Estimates, from a fitted model

Columns: ML-estimated a-axis lattice constant [Å]; ML-estimated bulk modulus [GPa]
tetragonal Y2GaGe2 (P4/mbm) is 7.2, 78
Cs6InK3Sb4 (P63/mmc) is 10.8, 15
Nb0.3Ta0.7BO4 (I41/amd) is 6.4, 280
RbSmCl3 (Pm-3m) is 5.62, 25
Mn0.87Sn3.13 (P63/mmc) is 7.3, 56
hexagonal Sr6Sm2Ti4O17 (P63/mmc) is 5.25, 130
cubic Bi5Br7Hg6 (Pa-3) is 9.0, 23
hexagonal Mn2AsC (P63/mmc) is 3.43, 110